Surrogate-model predictions (not simulated directly)

With ML-r²SCAN with HSE06 band edges, we obtain for a LaZn₄ contact to AlGaAs₂(001) (remark: this method failed a lab check) an n-type SBH of 0.6 eV.
With ML-r²SCAN with HSE06 band edges, we obtain for a LaZn contact to 4H-SiC(000-1) (remark: this method failed a lab check) an n-type SBH of 2.2 eV.
Calculations on ScAg4 on Ge(110) with ML-r²SCAN with HSE06 band edges (remark: this method failed a lab check) yield an n-type SBH of 0.4 eV.
With ML-r²SCAN with HSE06 band edges, we obtain for IrGe on AlGaN2(0001) (remark: this method failed a lab check) an n-type SBH of 2.0 eV.